Estimates, from a fitted model

# ML-estimated Debye temperature Θ_D [K]; ML-estimated formation enthalpy [eV atom⁻¹]; ML-estimated highest optical phonon frequency [cm⁻¹]; ML-estimated melting point [K]; ML-estimated shear modulus G [GPa]
ScIr0.95Pt0.05Si: 390 -1.17 410 2237 100
Sc0.38Ti0.62Al2: 590 -0.48 360 1667 75
Ag2Sb: 190 0.01 150 859 21
Cr1.84Fe0.16SiO: 580 -1.07 560 1635 100
Nd(GaFe)2: 300 -0.39 260 1389 41
CeFePSe (P4/nmm, #129): 290 -1.35 350 1728 42
YCo1.9Cu0.1Ge2: 400 -0.59 310 1656 69
YFe3.75Ru0.25P12: 680 -0.58 510 1546 120
SrAsRh3Al5: 360 -0.83 400 1715 63
CeIrSn3: 220 -0.66 220 1494 38
Dy3FeGe2: 280 -0.74 220 1735 48
Cs0.96Na0.04CSN: 130 -0.49 2100 522 4.9
Eu0.05V0.95Fe0.9Sb: 320 -0.25 300 1517 54
Mg2In: 230 -0.13 240 733 13
LuSi2Os3 (P6/mmm, #191): 330 -0.51 440 2450 100
HoTe0.92V0.08BrO3 (Pnma, #62): 230 -2.32 790 1325 22
Gd0.6Lu0.4PtMg: 210 -0.93 250 1592 33
CaSbO3 (Pnma, #62): 470 -2.34 700 1656 62
K2Ti2Sb2O: 190 -1.23 530 1320 21
Sn12InPt7: 200 -0.51 180 1162 32
BaMn3As3O12: 390 -2.01 900 1349 37
La3Al13Fe4: 430 -0.41 380 1404 60
TbRhC2: 400 -0.45 1200 1975 76
NaYS2O8: 420 -2.32 1200 1106 29
Ta1.8Ru0.2: 270 -0.13 200 2731 80
HoGaRh: 230 -0.88 230 1578 32
BaWS4: 170 -1.21 490 1301 11
Mg0.81Sc0.19: 380 -0.06 290 983 24
Mg17In12 (I-43m, #217): 230 -0.13 240 692 15
Ir0.58Rh0.36S0.2Se1.8: 250 -0.45 320 1390 46
Ba0.4Sr0.6Mn2P2: 330 -0.90 320 1723 36
MgCu3O: 360 -0.71 440 1245 49